{"formula": "Ni7In3", "sg": "C2/m", "xc": "ML-r2SCAN, quasi-harmonic to first order", "mean linear thermal expansion coefficient at 300 K from r2SCAN [10⁻⁶/K]": 13.7}
{"formula": "potassium fluoride (KF)", "sg": "R3", "xc": "ML-r2SCAN, quasi-harmonic to first order", "mean linear thermal expansion coefficient at 300 K from r2SCAN [10⁻⁶/K]": 30.7}
{"formula": "CaYGaGeO6", "sg": "Pc", "xc": "ML-r²SCAN", "average linear thermal expansivity at T = 300 K [10⁻⁶/K]": 8.3}
{"formula": "Mg6GeO8", "sg": "Fm-3m", "xc": "ML-r2SCAN, quasi-harmonic to first order", "mean linear thermal expansion coefficient at 300 K from r2SCAN [10⁻⁶/K]": 10.0}
{"formula": "koutekite (Cu5As2)", "xc": "ML-r2SCAN, quasi-harmonic to first order", "mean linear thermal expansion coefficient at 300 K from r2SCAN [10⁻⁶/K]": 20.1}
{"formula": "CeIr", "sg": "Cmcm", "xc": "ML-r2SCAN, quasi-harmonic to first order", "mean linear thermal expansion coefficient at 300 K from r2SCAN [10⁻⁶/K]": 9.1}
{"formula": "Ca3SnO", "sg": "P63/mmc", "xc": "ML-r²SCAN", "average linear thermal expansivity at T = 300 K [10⁻⁶/K]": 15.6}
{"formula": "TaTi2P2Rh", "sg": "Pnma", "xc": "ML-r2SCAN, quasi-harmonic to first order", "mean linear thermal expansion coefficient at 300 K from r2SCAN [10⁻⁶/K]": 8.1}
{"formula": "Hf2Rh2SnSb", "sg": "P-4m2", "xc": "ML-r2SCAN, quasi-harmonic to first order", "mean linear thermal expansion coefficient at 300 K from r2SCAN [10⁻⁶/K]": 7.6}
{"formula": "Rh2CrIn", "sg": "I4/mmm", "xc": "ML-r2SCAN, quasi-harmonic to first order", "mean linear thermal expansion coefficient at 300 K from r2SCAN [10⁻⁶/K]": 10.3}
{"formula": "Ti2Zn3Sb3", "sg": "Pmmm", "xc": "ML-r2SCAN, quasi-harmonic to first order", "mean linear thermal expansion coefficient at 300 K from r2SCAN [10⁻⁶/K]": 16.8}
{"formula": "NaVMoO6", "sg": "Cm", "xc": "ML-r2SCAN, quasi-harmonic to first order", "mean linear thermal expansion coefficient at 300 K from r2SCAN [10⁻⁶/K]": 16.8}